Values estimated by a neural network (not first-principles results):

We ran ML-r2SCAN+D4 on La2W3O12 [Ia-3d] (remark: without LO-TO splitting) and found that its top optical phonon is 1000 cm⁻¹.

When C8H24Cu5N34 [P21] is calculated with ML-r2SCAN+rVV10, the energy of formation is 0.07 eV per atom.